monoclinic Ca3WO6(001) grown on tetragonal CuInS2(110) by ML-r2SCAN+rVV10 with HSE06 band edges -> conduction offset (film less substrate) 0.9 eV
cubic KMgF3(100) grown on orthorhombic InSbS3(001) by ML-r2SCAN+rVV10 with HSE06 band edges -> conduction offset (film less substrate) 5.0 eV
P-3m1 MgI2(0001) on Pnnm FeSe2(010) by ML-r2SCAN+rVV10 with HSE06 band edges -> conduction offset (film less substrate) 0.9 eV
tetragonal Ba2HfS4(001) grown on rhombohedral ZnPdF6(01-12) by ML-r2SCAN+rVV10 with HSE06 band edges -> conduction offset (film less substrate) 0.5 eV
tetragonal ZnAl2Se4(100) grown on cubic Si(100), coincidence cell 2 by ML-r2SCAN+rVV10 with HSE06 band edges -> conduction offset (film less substrate) 1.0 eV
trigonal BaMg2P2(0001) grown on tetragonal Pr2O2Te(103), coincidence cell 2 by ML-r2SCAN+rVV10 with HSE06 band edges (remark: 4f levels left out) -> conduction offset (film less substrate) -0.4 eV
trigonal Ge2Sb2Te5(0001) grown on cubic SiGe(110) by ML-r2SCAN+rVV10 with HSE06 band edges -> conduction offset (film less substrate) -0.6 eV
Fm-3m AgBr(111) on P-62m CaAgP(10-10) by ML-r2SCAN+rVV10 with HSE06 band edges -> conduction offset (film less substrate) 0.1 eV